Values estimated by a neural network for real and hypothetical materials (not first-principles results)

ML-r2SCAN+rVV10 predicts that the Na(110)/Sr-terminated SrHfO₃(010) (orthorhombic perovskite type) interface (remark: this method failed a lab check) has an ideal work of separation (W_sep) of 0.52 J/m².

ML-r2SCAN+rVV10 gives CuAu(101) on La2O3(0001) (A-type sesquioxide structure) (remark: this method failed a lab check) an ideal work of separation (W_sep) of 0.91 J/m².